Please note that all values here are machine-learned estimates of the indicated method's results, not actual calculations or measurements. Some random noise has been added.

For the interstitial binding energy (relative to the existing neutral cluster and a distant neutral interstitial, positive if bound) of the Co_i defect trapped by a vacant site bordered by three Be in substitutional positions in diamond cubic Si, estimated HSE06 hybrid DFT yields about 1.6 eV.
For the relaxed separation work for the Ru(0001)/SrF$_{2}$(110) interface with N at an areal density of 4.3 nm^-2 (remark: this method failed a lab check: a work of adhesion's change between two substrates), the estimated r²SCAN+rVV10 value is 0.4 J/m^2.
The predicted relaxed separation energy per unit area for Ru(0001) on La$_{2}$SiO$_{5}$(-101) with C at a coverage of 2/3 ML where the two meet (remark: not checked against measurements), using estimated r2SCAN meta-GGA, is 0.8 J/m^2.
This section concerns a pair made of a missing Al atom and a Mn substitutional on Al in rhombohedral LaAlO₃ (R-3c), whose binding energy of the complex (neutral defects, > 0 is attractive) in estimated HSE06 hybrid DFT is about 1.3 eV.
Note on interstitial Cr next to interstitial W in hexagonal La2O3 (P-3m1): binding energy Eb for neutral defects (energy cost of separating the pair) with estimated HSE06 hybrid DFT is 2.01 eV.
The minimum segregation energy (interface minus semiconductor interior, at the most favourable site) for the Ni interstitial at the ReSi (relaxed from COD 4124670)/Si(111) interface (remark: an idealized interface), according to estimated r2SCAN meta-GGA, is -1.6 eV.
For the dopant segregation energy (best interface site relative to the semiconductor interior, negative if the interface is preferred) of the Mg_Si substitutional defect at the plane of contact between amorphous Sc$_{0.9}$Al$_{0.1}$O$_{1.5}$ and Si(100) (remark: an idealized interface; a learned potential made the glass), estimated r2SCAN meta-GGA yields -1.3 eV.
Q: What is the estimated HSE06 hybrid DFT binding energy of the complex for neutral defects (isolated defects minus complex) for F_{i}-B_{i} in zinc-blende Si0.5Ge0.5 (compositionally ordered alloy)? A: 1.9 eV.
